Machine-learning estimates, not calculations

When Im-3m Ta(110) on P63/mmc Nd(0001) is calculated with surrogate r2SCAN+rVV10, the work of separation is 3.01 J/m2.
We ran surrogate r2SCAN+rVV10 on ErMg(100)/LiZn(111) and found that its work of separation is 1.72 J/m2.
When Hf(0001) on BaO-ended BaZrO3(001) (cubic perovskite structure) is calculated with surrogate r2SCAN+rVV10 (remark: this method failed a lab check: a work of adhesion's change between two substrates), the work of separation is 1.23 J/m2.
When TiSe(10-10)/V₂C(110) is calculated with surrogate r2SCAN+rVV10, the work of separation is 3.1 J/m2.